Task: estimate the ML-r²SCAN with HSE06's shift result for Hf₀.₆₁Zr₀.₂₃Si₀.₁₆O₂ glass (remark: a learned potential made the glass; this method failed a lab check).
Answer: predicted Tauc gap 5.42 eV

Q: What does ML-r²SCAN with HSE06's shift give for amorphous Ge20Si47Se33 (remark: a learned potential made the glass; this method failed a lab check)?
A: The predicted Tauc gap is 1.23 eV.

Task: estimate the ML-r²SCAN with HSE06's shift result for amorphous Ca55Hf35Al10 oxide (remark: a learned potential made the glass; this method failed a lab check).
Answer: predicted Tauc gap 5.41 eV

Q: What does ML-r²SCAN with HSE06's shift give for In₀.₁₄Si₀.₃₅Te₀.₅₁ glass (remark: a learned potential made the glass; this method failed a lab check)?
A: The predicted Tauc gap is 0.95 eV.